ML estimates for known or invented materials (not simulated directly).

[ML-r2SCAN+rVV10] amorphous HfYAlON (18.5 at.% Hf, 13 at.% Y, 10.5 at.% Al, 29 at.% O and 29 at.% N) (remark: a learned potential made the glass): density = 6.98 g/cm³
[ML-r2SCAN+rVV10] amorphous aluminum tantalum oxide (Al0.88Ta0.12O1.62) (remark: a learned potential made the glass): density = 4.10 g/cm³
[ML-r2SCAN+rVV10] amorphous hafnium zirconium barium magnesium oxide (Zr/(Hf+Zr+Ba+Mg) = 0.27, Ba/(Hf+Zr+Ba+Mg) = 0.17, Mg/(Hf+Zr+Ba+Mg) = 0.09) (remark: a learned potential made the glass): density = 7.05 g/cm³
[ML-r2SCAN+rVV10] amorphous zinc germanium indium oxide (Ge/(Zn+Ge+In) = 0.19, In/(Zn+Ge+In) = 0.11) (remark: a learned potential made the glass): density = 5.48 g/cm³